Neural-network predictions for real and hypothetical materials.

According to ML-r²SCAN+rVV10, Y3GaGeS8 (space group R3) has an estimated E_gap of 2.31 eV.
At the ML-r2SCAN level, Li3Ca2PN4 (space group P4mm) shows an estimated E_gap of 2.17 eV.
According to ML-r²SCAN+rVV10, intermetallic Sc2Pd5Bi3 (space group C2/c) has an estimated E_gap of 0.00 eV.
According to ML-r2SCAN, the yttrium manganese copper sulfide Y24Mn3CuS20 (space group Pm-3m) has an estimated E_gap of 0.00 eV.